Machine-learning estimates, not calculations

* cubic Ni3Ge (110)/rhombohedral NiS (11-20) stack: ML-predicted r2SCAN+rVV10 interfacial work of separation 2.99 J/m2
* orthorhombic Nb5B6 (010)/cubic Ca (110) stack: ML-predicted r2SCAN+rVV10 interfacial work of separation 2.07 J/m2
* cubic Pd (100)/cubic RuAl (111) stack: ML-predicted r2SCAN+rVV10 interfacial work of separation 4.44 J/m2
* Fd-3m Si(100) on Pbcn Rh2S3(100): ML-predicted r2SCAN+rVV10 interfacial work of separation 2.07 J/m2
* P63/mmc RhTe(10-10) on P6/mmm YB2(11-20): ML-predicted r2SCAN+rVV10 interfacial work of separation 2.33 J/m2
* tetragonal KrF2 (101)/cubic La2Zr2O7 (110) stack: ML-predicted r2SCAN+rVV10 interfacial work of separation 0.73 J/m2
* I4/mcm W5Si3(101) on Pbcn W2C(010): ML-predicted r2SCAN+rVV10 interfacial work of separation 5.47 J/m2
* P4/nmm SnO(001) on P-3m1 AgScSe2(10-10): ML-predicted r2SCAN+rVV10 interfacial work of separation 0.54 J/m2
* tetragonal PdHg (110)/orthorhombic ZrSi2 (021) stack: ML-predicted r2SCAN+rVV10 interfacial work of separation 2.2 J/m2
* P21/c Pd7Se2(001) on I4/m CsAgO(110): ML-predicted r2SCAN+rVV10 (remark: this method failed a lab check: work of separation) interfacial work of separation 0.84 J/m2
* Fm-3m YP(100) on P-6m2 WC(10-11): ML-predicted r2SCAN+rVV10 interfacial work of separation 2.12 J/m2
* tetragonal Ta2Si (112)/cubic NiSi2 (111) stack: ML-predicted r2SCAN+rVV10 interfacial work of separation 3.61 J/m2
* cubic Ba3SnO (110)/orthorhombic SrRuO3 (010) stack: ML-predicted r2SCAN+rVV10 interfacial work of separation 1.8 J/m2
* orthorhombic Pd2B (010)/cubic LiZnN (100) stack: ML-predicted r2SCAN+rVV10 (remark: this method failed a lab check: work of separation) interfacial work of separation 2.11 J/m2
* P63/mmc Ru(0001) on Fm-3m RbCl(110): ML-predicted r2SCAN+rVV10 (remark: this method failed a lab check: work of separation) interfacial work of separation 0.49 J/m2
* hexagonal SrPd5 (10-10)/cubic SnTe (100) stack: ML-predicted r2SCAN+rVV10 (remark: this method failed a lab check: work of separation) interfacial work of separation 2.38 J/m2
* cubic MgCu2 (111)/cubic GaSb (111)A stack: ML-predicted r2SCAN+rVV10 (remark: this method failed a lab check: work of separation) interfacial work of separation 1.74 J/m2
* Pm-3m FeRh(100) on R-3m KBiS2(10-14): ML-predicted r2SCAN+rVV10 (remark: this method failed a lab check: work of separation) interfacial work of separation 2.69 J/m2
* orthorhombic Cs2S (001)/orthorhombic Bi2SiO5 (100) stack: ML-predicted r2SCAN+rVV10 interfacial work of separation 0.91 J/m2
* cubic Co (100)/cubic NbRuSb (100) stack: ML-predicted r2SCAN+rVV10 (remark: this method failed a lab check: work of separation) interfacial work of separation 2.86 J/m2
* orthorhombic NiB (010)/monoclinic AlNbO4 (110) stack: ML-predicted r2SCAN+rVV10 (remark: this method failed a lab check: work of separation) interfacial work of separation 0.81 J/m2
* cubic PtIn2 (111)/monoclinic Zn2V2O7 (110) stack: ML-predicted r2SCAN+rVV10 (remark: this method failed a lab check: work of separation) interfacial work of separation 0.75 J/m2
* rhombohedral BaGeF6 (11-20)/orthorhombic RuAl2 (001) stack: ML-predicted r2SCAN+rVV10 interfacial work of separation 0.52 J/m2
* Pm-3m HoTl(100) on Pm-3m YMg(110): ML-predicted r2SCAN+rVV10 interfacial work of separation 2.18 J/m2
* hexagonal WB2 (0001)/hexagonal Sr (10-11) stack: ML-predicted r2SCAN+rVV10 interfacial work of separation 2.41 J/m2
* Pm-3m NiAl(110) on Pm-3m LiTl(100): ML-predicted r2SCAN+rVV10 interfacial work of separation 1.56 J/m2
* tetragonal NdOCl (001)/hexagonal YSF (10-10) stack: ML-predicted r2SCAN+rVV10 interfacial work of separation 0.57 J/m2
* Pm-3m TmAu(110) on R-3m MgCN2(01-12): ML-predicted r2SCAN+rVV10 (remark: this method failed a lab check: work of separation) interfacial work of separation 1.04 J/m2
* Re (0001) bonded to MgTiO3 (10−14): ML-predicted r2SCAN+rVV10 (remark: this method failed a lab check: a work of adhesion's change between two substrates) interfacial work of separation 1.42 J/m2
* cubic TbTe (100)/cubic Nb (100) stack: ML-predicted r2SCAN+rVV10 interfacial work of separation 1.88 J/m2
* tetragonal La2BiO2 (101)/orthorhombic Ti6Ge5 (010) stack: ML-predicted r2SCAN+rVV10 interfacial work of separation 1.87 J/m2
* hexagonal Sc5Ge3 (10-10)/orthorhombic TaB (010) stack: ML-predicted r2SCAN+rVV10 interfacial work of separation 3.95 J/m2